Estimated by a model fitted to DFT

- PtIn2(111) (Fm-3m)/Ti2AlC(0001) (P63/mmc) interface: ML-estimated r2SCAN+rVV10 interfacial work of separation 2.96 J m⁻²
- Mo3Si(111) (Pm-3n)/Os(0001) (P63/mmc) interface: ML-estimated r2SCAN+rVV10 interfacial work of separation 5.28 J m⁻²
- AlAs(110) (F-43m)/Sr2PdO3(001) (Immm) interface: ML-estimated r2SCAN+rVV10 interfacial work of separation 0.92 J m⁻²
- MoSi2(110) (I4/mmm)/MnAl(001) (P4/mmm) interface: ML-estimated r2SCAN+rVV10 interfacial work of separation 3.76 J m⁻²
- PrPt2(110) (Fd-3m)/CaSnO3(10-14) (R-3) interface: ML-estimated r2SCAN+rVV10 (remark: this method failed a lab check: work of separation) interfacial work of separation 2.19 J m⁻²
- Pm-3m FeNi3(111) on Fd-3m ZnGa2O4(100): ML-estimated r2SCAN+rVV10 (remark: this method failed a lab check: work of separation) interfacial work of separation 2.23 J m⁻²
- P-3m1 Sm2O2S(01-11) on P4/nmm SnO(001): ML-estimated r2SCAN+rVV10 interfacial work of separation 0.36 J m⁻²
- CaF2(111) (Fm-3m)/ZnSe(111)B (F-43m) interface: ML-estimated r2SCAN+rVV10 interfacial work of separation 0.59 J m⁻²